Estimates from a network trained on simulations (not calculations):

ML-r²SCAN+rVV10 run on aluminium diboride-structured ScB₂(10−11) with an Al(111) overlayer (remark: this method failed a lab check) finished: work of separation W_sep = 2.41 J/m²
ML-r²SCAN run on Os₂FeAl in P-3m1, no. 164 finished: G-modulus = 138 GPa